# ML estimates for materials that may not exist

a-La<sub>0.8</sub>Zn<sub>0.2</sub>O<sub>1.4</sub> in contact with 4H-SiC by ML-r2SCAN with hybrid band edges (remark: a learned potential made the glass; this method failed a lab check) -> conduction band discontinuity ΔE<sub>c</sub> (positive if higher in La<sub>0.8</sub>Zn<sub>0.2</sub>O<sub>1.4</sub>) -0.1 eV
amorphous Si0.8Ge0.2O2 on Si by ML-r2SCAN with hybrid band edges (remark: a learned potential made the glass; this method failed a lab check) -> conduction band discontinuity ΔE<sub>c</sub> (positive if higher in Si<sub>0.8</sub>Ge<sub>0.2</sub>O<sub>2</sub>) 2.5 eV
amorphous Si0.9Zn0.1O1.16N0.5 on GaN by ML-r2SCAN with hybrid band edges (remark: a learned potential made the glass; this method failed a lab check) -> conduction band discontinuity ΔE<sub>c</sub> (positive if higher in Si<sub>0.9</sub>Zn<sub>0.1</sub>O<sub>1.16</sub>N<sub>0.5</sub>) 3.0 eV
amorphous AlLuO3 on GaAs by ML-r2SCAN with hybrid band edges (remark: a learned potential made the glass; this method failed a lab check) -> conduction band discontinuity ΔE<sub>c</sub> (positive if higher in AlLuO<sub>3</sub>) 2.2 eV
a-Am<sub>0.6</sub>Sc<sub>0.4</sub>O<sub>1.29</sub>N<sub>0.14</sub> in contact with 1L-WSe<sub>2</sub> by ML-r2SCAN with hybrid band edges (remark: a learned potential made the glass; this method failed a lab check) -> conduction band discontinuity ΔE<sub>c</sub> (positive if higher in Am<sub>0.6</sub>Sc<sub>0.4</sub>O<sub>1.29</sub>N<sub>0.14</sub>) 1.9 eV
a-Zr<sub>0.8</sub>Ta<sub>0.2</sub>O<sub>2.1</sub> in contact with 1L-MoSe<sub>2</sub> by ML-r2SCAN with hybrid band edges (remark: a learned potential made the glass; this method failed a lab check) -> conduction band discontinuity ΔE<sub>c</sub> (positive if higher in Zr<sub>0.8</sub>Ta<sub>0.2</sub>O<sub>2.1</sub>) 1.2 eV
amorphous Ga0.6Be0.4O1.3 on 4H-SiC by ML-r2SCAN with hybrid band edges (remark: a learned potential made the glass; this method failed a lab check) -> conduction band discontinuity ΔE<sub>c</sub> (positive if higher in Ga<sub>0.6</sub>Be<sub>0.4</sub>O<sub>1.3</sub>) -0.3 eV
a-Ta<sub>0.7</sub>Ge<sub>0.3</sub>O<sub>2.35</sub> in contact with GaN by ML-r2SCAN with hybrid band edges (remark: a learned potential made the glass; this method failed a lab check) -> conduction band discontinuity ΔE<sub>c</sub> (positive if higher in Ta<sub>0.7</sub>Ge<sub>0.3</sub>O<sub>2.35</sub>) 1.5 eV
amorphous Bi2Si2O7 on monolayer MoS2 by ML-r2SCAN with hybrid band edges (remark: a learned potential made the glass; this method failed a lab check) -> conduction band discontinuity ΔE<sub>c</sub> (positive if higher in Bi<sub>2</sub>Si<sub>2</sub>O<sub>7</sub>) 1.4 eV
a-Ti<sub>0.8</sub>Zr<sub>0.2</sub>O<sub>1.71</sub>N<sub>0.19</sub> in contact with 4H-SiC by ML-r2SCAN with hybrid band edges (remark: a learned potential made the glass; this method failed a lab check) -> conduction band discontinuity ΔE<sub>c</sub> (positive if higher in Ti<sub>0.8</sub>Zr<sub>0.2</sub>O<sub>1.71</sub>N<sub>0.19</sub>) -0.6 eV
amorphous Ti0.7Ge0.3O2 on GaN by ML-r2SCAN with hybrid band edges (remark: a learned potential made the glass; this method failed a lab check) -> conduction band discontinuity ΔE<sub>c</sub> (positive if higher in Ti<sub>0.7</sub>Ge<sub>0.3</sub>O<sub>2</sub>) 1.1 eV
a-Ga<sub>0.9</sub>Nb<sub>0.1</sub>O<sub>1.6</sub> in contact with GaSb by ML-r2SCAN with hybrid band edges (remark: a learned potential made the glass; this method failed a lab check) -> conduction band discontinuity ΔE<sub>c</sub> (positive if higher in Ga<sub>0.9</sub>Nb<sub>0.1</sub>O<sub>1.6</sub>) 0.4 eV
amorphous Ru0.9Si0.1O1.45N0.36 on Si by ML-r2SCAN with hybrid band edges (remark: a learned potential made the glass; this method failed a lab check) -> conduction band discontinuity ΔE<sub>c</sub> (positive if higher in Ru<sub>0.9</sub>Si<sub>0.1</sub>O<sub>1.45</sub>N<sub>0.36</sub>) 0.4 eV
amorphous Al0.5Si0.5N1.17 on GaN by ML-r2SCAN with hybrid band edges (remark: a learned potential made the glass; this method failed a lab check) -> conduction band discontinuity ΔE<sub>c</sub> (positive if higher in Al<sub>0.5</sub>Si<sub>0.5</sub>N<sub>1.17</sub>) 1.6 eV
a-Sc<sub>0.9</sub>B<sub>0.1</sub>O<sub>1.5</sub> in contact with GaAs by ML-r2SCAN with hybrid band edges (remark: a learned potential made the glass; this method failed a lab check) -> conduction band discontinuity ΔE<sub>c</sub> (positive if higher in Sc<sub>0.9</sub>B<sub>0.1</sub>O<sub>1.5</sub>) 2.1 eV
a-Ga<sub>0.9</sub>Si<sub>0.1</sub>O<sub>1.33</sub>N<sub>0.15</sub> in contact with Ge by ML-r2SCAN with hybrid band edges (remark: a learned potential made the glass; this method failed a lab check) -> conduction band discontinuity ΔE<sub>c</sub> (positive if higher in Ga<sub>0.9</sub>Si<sub>0.1</sub>O<sub>1.33</sub>N<sub>0.15</sub>) 0.6 eV
amorphous AlNdO3 on monolayer MoS2 by ML-r2SCAN with hybrid band edges (remark: a learned potential made the glass; this method failed a lab check; 4f levels left out) -> conduction band discontinuity ΔE<sub>c</sub> (positive if higher in AlNdO<sub>3</sub>) 3.3 eV
a-NdO<sub>2</sub> in contact with 3C-SiC by ML-r2SCAN with hybrid band edges (remark: a learned potential made the glass; this method failed a lab check; 4f levels left out) -> conduction band discontinuity ΔE<sub>c</sub> (positive if higher in NdO<sub>2</sub>) 2.8 eV
a-ScTaO<sub>4</sub> in contact with GaAs by ML-r2SCAN with hybrid band edges (remark: a learned potential made the glass; this method failed a lab check) -> conduction band discontinuity ΔE<sub>c</sub> (positive if higher in ScTaO<sub>4</sub>) 1.6 eV
amorphous La0.6Nb0.4O1.9 on monolayer WS2 by ML-r2SCAN with hybrid band edges (remark: a learned potential made the glass; this method failed a lab check) -> conduction band discontinuity ΔE<sub>c</sub> (positive if higher in La<sub>0.6</sub>Nb<sub>0.4</sub>O<sub>1.9</sub>) 2.3 eV
amorphous Ba2Nd2O5 on GaN by ML-r2SCAN with hybrid band edges (remark: a learned potential made the glass; this method failed a lab check; 4f levels left out) -> conduction band discontinuity ΔE<sub>c</sub> (positive if higher in Ba<sub>2</sub>Nd<sub>2</sub>O<sub>5</sub>) 1.1 eV
a-Zr<sub>0.6</sub>Si<sub>0.4</sub>O<sub>1.22</sub>N<sub>0.52</sub> in contact with GaN by ML-r2SCAN with hybrid band edges (remark: a learned potential made the glass; this method failed a lab check) -> conduction band discontinuity ΔE<sub>c</sub> (positive if higher in Zr<sub>0.6</sub>Si<sub>0.4</sub>O<sub>1.22</sub>N<sub>0.52</sub>) 1.4 eV
amorphous Ga0.6Ti0.4O1.7 on monolayer MoS2 by ML-r2SCAN with hybrid band edges (remark: a learned potential made the glass; this method failed a lab check) -> conduction band discontinuity ΔE<sub>c</sub> (positive if higher in Ga<sub>0.6</sub>Ti<sub>0.4</sub>O<sub>1.7</sub>) 1.0 eV
a-Zr<sub>0.6</sub>La<sub>0.4</sub>O<sub>1.8</sub> in contact with Si by ML-r2SCAN with hybrid band edges (remark: a learned potential made the glass; this method failed a lab check) -> conduction band discontinuity ΔE<sub>c</sub> (positive if higher in Zr<sub>0.6</sub>La<sub>0.4</sub>O<sub>1.8</sub>) 1.6 eV
a-B<sub>0.8</sub>Sc<sub>0.2</sub>O<sub>1.5</sub> in contact with 1L-MoTe<sub>2</sub> by ML-r2SCAN with hybrid band edges (remark: a learned potential made the glass; this method failed a lab check) -> conduction band discontinuity ΔE<sub>c</sub> (positive if higher in B<sub>0.8</sub>Sc<sub>0.2</sub>O<sub>1.5</sub>) 2.6 eV
a-Sn<sub>0.8</sub>B<sub>0.2</sub>O<sub>1.38</sub>N<sub>0.35</sub> in contact with GaN by ML-r2SCAN with hybrid band edges (remark: a learned potential made the glass; this method failed a lab check) -> conduction band discontinuity ΔE<sub>c</sub> (positive if higher in Sn<sub>0.8</sub>B<sub>0.2</sub>O<sub>1.38</sub>N<sub>0.35</sub>) -0.3 eV
a-Ca<sub>0.6</sub>Zr<sub>0.4</sub>O<sub>1.4</sub> in contact with Ge by ML-r2SCAN with hybrid band edges (remark: a learned potential made the glass; this method failed a lab check) -> conduction band discontinuity ΔE<sub>c</sub> (positive if higher in Ca<sub>0.6</sub>Zr<sub>0.4</sub>O<sub>1.4</sub>) 2.6 eV
a-Ti<sub>0.9</sub>Ge<sub>0.1</sub>O<sub>1.22</sub>N<sub>0.52</sub> in contact with GaN by ML-r2SCAN with hybrid band edges (remark: a learned potential made the glass; this method failed a lab check) -> conduction band discontinuity ΔE<sub>c</sub> (positive if higher in Ti<sub>0.9</sub>Ge<sub>0.1</sub>O<sub>1.22</sub>N<sub>0.52</sub>) 0.2 eV
a-LaTaO<sub>4</sub> in contact with Ge by ML-r2SCAN with hybrid band edges (remark: a learned potential made the glass; this method failed a lab check) -> conduction band discontinuity ΔE<sub>c</sub> (positive if higher in LaTaO<sub>4</sub>) 2.5 eV
amorphous Si0.9Ti0.1O1.71N0.19 on GaN by ML-r2SCAN with hybrid band edges (remark: a learned potential made the glass; this method failed a lab check) -> conduction band discontinuity ΔE<sub>c</sub> (positive if higher in Si<sub>0.9</sub>Ti<sub>0.1</sub>O<sub>1.71</sub>N<sub>0.19</sub>) 2.7 eV
a-Al<sub>0.6</sub>Ta<sub>0.4</sub>O<sub>1.63</sub>N<sub>0.18</sub> in contact with 4H-SiC by ML-r2SCAN with hybrid band edges (remark: a learned potential made the glass; this method failed a lab check) -> conduction band discontinuity ΔE<sub>c</sub> (positive if higher in Al<sub>0.6</sub>Ta<sub>0.4</sub>O<sub>1.63</sub>N<sub>0.18</sub>) 0.4 eV
a-Al<sub>0.8</sub>Ga<sub>0.2</sub>O<sub>1.5</sub> in contact with InGaP<sub>2</sub> by ML-r2SCAN with hybrid band edges (remark: a learned potential made the glass; this method failed a lab check) -> conduction band discontinuity ΔE<sub>c</sub> (positive if higher in Al<sub>0.8</sub>Ga<sub>0.2</sub>O<sub>1.5</sub>) 1.6 eV